Rough figures, taken from calculations and perturbed at random.

Checked the approximate dielectric-dependent hybrid + spin-orbit coupling ΔE_v (PbTiO3 relative to K0.5Ag0.5Ta0.5Nb0.5O3) for PbTiO3/K0.5Ag0.5Ta0.5Nb0.5O3 on SrTiO3(001) and got 0.7 eV.
The approximate HSE06 + spin-orbit coupling result for the ΔE_v (AlAs0.75P0.25 relative to In0.375Al0.625P) of the AlAsP (P content 25%)–InAlP (In content 37.5%) heterointerface on GaAs(001) is 0.29 eV.
Note that the approximate HSE06 + spin-orbit coupling ΔE_v (InAs relative to In0.4375Ga0.5625As0.25Sb0.75) for the indium arsenide–In0.4375Ga0.5625As0.25Sb0.75 heterointerface on GaSb(001) is about -0.61 eV.
Density functional theory with approximate HSE06 + spin-orbit coupling puts the ΔE_v (AlAs0.8125Sb0.1875 relative to In0.5Al0.5P) for the AlAsSb (Sb content 18.75%)–InAlP (In content 50%) heterointerface on GaAs(001) at about 0.55 eV.
Density functional theory with approximate dielectric-dependent hybrid + spin-orbit coupling puts the ΔE_v (KNbO3 relative to Sr0.5Pb0.5TiO3) for the potassium niobate–Sr0.5Pb0.5TiO3 heterointerface on KTaO3(001) at about -1.00 eV.
